Estimates only: a machine-learned model predicted what each named method would give, and no value below is a calculation or measurement. Some random noise has been added.

Estimated r²SCAN | Ni(001) on corundum-structured Al2O3(11-20) with Mg impurities at 9.8e14 cm⁻² where the two meet (remark: not checked against measurements) | relaxed interfacial work of separation | 1.1 J/m^2
At the estimated HSE06 level, the incremental binding energy (separate cluster and interstitial minus the combined complex, all neutral) for the Ta_i defect added to a vacancy with two Se on neighbouring lattice sites in diamond cubic Si (Fd-3m, #227) is about 1.37 eV.
For reference, the estimated HSE06 binding energy for neutral pair from neutral constituents (energy cost of separating the pair) for Au on Ge's site next to S on Ge's site in diamond-cubic Ge (Fd-3m) is about 1.8 eV.
Property: segregation energy (minimum dopant energy over interface sites minus its energy within the semiconductor); system: the ScSn2/Si(110) heterointerface hosting one Nb atom in an interstitial position (remark: an idealized interface); estimated r²SCAN value: -1.6 eV.
System: C on the Ge sublattice at the Ge(001) face beneath a layer of a-AlLaO3 (remark: an idealized interface; a learned potential made the glass); functional: estimated r²SCAN; bulk-to-interface transfer energy (dopant energy at the best interface site minus that in the semiconductor): -0.72 eV.
Estimated r²SCAN | Te on a host lattice site at the interface between V2C and Si(001) (remark: an idealized interface) | bulk-to-interface segregation energy | -2.0 eV
